Surrogate-model predictions

| Formula | Symmetry | Case | Method | Migration barrier [eV] |
|---|---|---|---|---|
| garnet Y₃Al₅O₁₂ | - | Sbᵢ migration, q=-1 | surrogate r²SCAN | 0.9 |
| ordered zinc-blende In₀.₅Ga₀.₅As | - | Agᵢ migration, q=+2 | ML-estimated r²SCAN | 0.48 |
| In2O3 | Ia-3 | Sn migration by the interstitial mechanism, bixbyite, charge +2 | ML-HSE | 1.33 |
| BAs | F-43m | Be migration by the vacancy mechanism, zinc-blende, on B's site, paired with a vacancy of B, charge +2 | estimated r²SCAN | 3.07 |
| rutile SnO₂ | - | Pdᵢ migration, q=+3 | surrogate HSE | 0.99 |
| tetragonal SrTiO₃ | - | Siᵢ migration, q=+2 | ML-estimated r²SCAN | 1.23 |
| LaAlO3 | R-3c | I migration by the interstitial mechanism, rhombohedral, charge +3 | estimated HSE | 1.93 |
| wurtzite BeO | - | Ptᵢ migration, q=+2 | surrogate r²SCAN | 1.4 |
| YOF | R-3m | As migration by the interstitial mechanism, rhombohedral, charge +1 | ML-estimated r²SCAN | 1.44 |
| zinc-blende GaSb | - | Geᵢ migration, q=-2 | estimated HSE | 0.98 |
| zinc-blende BN | - | diffusion of B-site Ca via B vacancies, q=-4 | estimated HSE | 3.6 |
| 4H-SiC | - | diffusion of Si-site O via Si vacancies, q=+2 | ML-predicted r²SCAN | 7.35 |
| monoclinic HfO₂ | - | interstitial vanadium diffusion, q=+1 | ML-estimated r²SCAN | 2.72 |
| TiO2 | I41/amd | Zn migration by the vacancy mechanism, anatase, on Ti's site, paired with a vacancy of Ti, charge -6 | estimated r²SCAN | 2.07 |
| Mo | Im-3m | N migration by the vacancy mechanism, bcc, on Mo's site, paired with a vacancy of Mo | ML-estimated r²SCAN | 1.44 |
| bixbyite Sc₂O₃ | - | Pdᵢ migration, q=+3 | ML-predicted r²SCAN | 2.02 |
| zinc-blende ZnTe | - | Wᵢ migration, q=+1 | ML-predicted r²SCAN | 1.12 |
| C | Fd-3m | Zr migration by the vacancy mechanism, diamond-cubic, on C's site, paired with a vacancy of C, charge 0 | estimated r²SCAN | 9.33 |
| Co | P63/mmc | Sb migration by the vacancy mechanism, hcp, on Co's site, paired with a vacancy of Co | ML-predicted r²SCAN | 0.91 |
| CoSi2 | Fm-3m | Sb migration by the vacancy mechanism, fluorite-type, on Si's site, paired with a vacancy of Si | surrogate r²SCAN | 2.07 |
| fcc Al | - | diffusion of Al-site Ni via Al vacancies | surrogate r²SCAN | 0.93 |
| orthorhombic Si₂N₂O | - | Reᵢ migration, q=+2 | estimated r²SCAN | 0.92 |
| wurtzite AlN | - | Ptᵢ migration, q=+2 | ML-estimated HSE | 1.68 |
| zircon-type ZrSiO₄ | - | Hfᵢ migration, q=+4 | ML-estimated r²SCAN | 1.07 |